Formula	Space group	Case	Method	VBM depth below vacuum [eV]
Rb2PdSi5S12(001) surface	P4/n, tetragonal	-	ML-r2SCAN meta-GGA	4.77
K2Sr3O4(0001) surface	R-3m, rhombohedral	-	ML-r2SCAN+rVV10	1.51
Sr2BiFeO6(100) surface	P21/c, monoclinic	-	ML-r2SCAN meta-GGA	5.67
Mg6In6Sn3Sb2P12	P-1	(101) surface	ML-r2SCAN meta-GGA	5.00